Estimated by a model fitted to DFT

Task: estimate the estimated r2SCAN result for Ca_C bound to a nearest-neighbour C vacancy in the -4 charge state in SiC (4H).
Answer: migration barrier 4.39 eV